These calculated values have been blurred a little, so none is exact

{"compound": "monoclinic HfO2", "system": "O vacancy immediately neighbouring one Nb atom in place of a host Hf atom", "method": "approximate HSE06", "reaction energy gain for Nb_Hf(-1) + v_O(-2) → Nb_Hf–v_O(-3) [eV]": 0.42}